Estimates, from a fitted model

For each compound: ML-estimated point of fusion [K]; ML-estimated Debye temperature [kelvins]
CsSb3: 741 120
RbGe3Cl7: 417 165
Ca3MgGeN4: 1704 520
mercury(I) hydride: 349 113
Sn0.0736Hf0.8464Se: 1926 261
KBaF3: 1324 281
Cs2Sn(AsS3)2: 793 175
BaNa2ZnP2O8: 1365 430